| Compound | Symmetry | Case | Theory | Remark | Transition level above valence band (0/-1) [eV] |
|---|---|---|---|---|---|
| Cu2MnSiTe2Se2 | Fmm2 | Li on Mn's site | ML-HSE06 hybrid DFT | further charges may be stable | 0.0 |
| Ba2Sn3O8 | C2/m | substitutional Na impurity at the Ba site | ML-DD-RSH-CAM | further charges may be stable | 2.3 |
| Ca2TiO4 | Pnma | Nb on Ti's site | ML-HSE06 hybrid DFT | further charges may be stable | 5.7 |
| Mg4Te3S | Pmm2 | Te-on-Mg antisite defect | ML-r2SCAN+rVV10 with HSE06 band edges | further charges may be stable | 1.8 |